Estimates for ideal, clean interfaces

- film of tetragonal BaNb4O6(100) on α-Pt2Si(112): surrogate r2SCAN+rVV10 ideal work of separation 3 J/m2
- film of tetragonal CdZnTe2(100) [zincblende (110)] on tetragonal InGaSb2(100) [zincblende (110)]: surrogate r2SCAN+rVV10 ideal work of separation 1 J/m2
- film of rhombohedral BaTiF6(10-10) on rhombohedral MgCN2(11-20): surrogate r2SCAN+rVV10 ideal work of separation 0.5 J/m2
- film of AlB2-type YSi2(10-11) on bcc Nb(110): surrogate r2SCAN+rVV10 ideal work of separation 3.4 J/m2
- film of cubic ThN(111) on tetragonal MgF2(100): surrogate r2SCAN+rVV10 (remark: this method failed a lab check: work of separation) ideal work of separation 0.8 J/m2
- film of rock-salt HoS(100) on tetragonal LaCuOS(001): surrogate r2SCAN+rVV10 (remark: this method failed a lab check: work of separation) ideal work of separation 1.9 J/m2
- film of hexagonal Sc5Ge3(10-10) on tetragonal AgLaOS(102): surrogate r2SCAN+rVV10 (remark: this method failed a lab check: work of separation) ideal work of separation 2.5 J/m2
- film of orthorhombic ScSi(010) on C49 ZrSi2(021): surrogate r2SCAN+rVV10 ideal work of separation 2.1 J/m2
- film of trigonal Ge2As2Te5(0001) on cubic CdS(110): surrogate r2SCAN+rVV10 ideal work of separation 0.3 J/m2
- film of monoclinic Nb2Se3(10-1) on tetragonal BaTiO3(110): surrogate r2SCAN+rVV10 (remark: this method failed a lab check: work of separation) ideal work of separation 0.7 J/m2
- Li(110) on TaN-ended Ta2N(11−21) (ε-Fe2N structure): surrogate r2SCAN+rVV10 (remark: this method has passed no lab check, and failed one on pairs that react) ideal work of separation 2.2 J/m2
- C2/m BiSe2(100) on Pm-3m BaSnO3(100): surrogate r2SCAN+rVV10 ideal work of separation 1.1 J/m2
- Ni(001) bonded to LaAlO3(10−14) (rhombohedral perovskite type): surrogate r2SCAN+rVV10 (remark: this method failed a lab check: a work of adhesion's change between two substrates) ideal work of separation 1.6 J/m2
- Ir(111) bonded to ScPO4(100) (zircon type): surrogate r2SCAN+rVV10 (remark: this method failed a lab check: a work of adhesion's change between two substrates) ideal work of separation 0.7 J/m2
- Ru(0001) on CaZrO3(001) (orthorhombic perovskite structure): surrogate r2SCAN+rVV10 (remark: this method failed a lab check: a work of adhesion's change between two substrates) ideal work of separation 1.7 J/m2
- Zn(0001) on C(0001) (graphite structure): surrogate r2SCAN+rVV10 (remark: this method failed its lab check) ideal work of separation 0.3 J/m2